ML-r2SCAN predicts that v<sub>Hf</sub><sup>×</sup> in HfNiBi (P4/nmm, no. 129) (Hf-rich growth conditions) has a defect formation energy of 2.25 eV.
ML-r²SCAN+U gives v<sub>O</sub><sup>×</sup> in Li<sub>2</sub>CuNiO<sub>4</sub> (C2/c, no. 15) (O-rich growth conditions) a defect formation energy of 1.76 eV.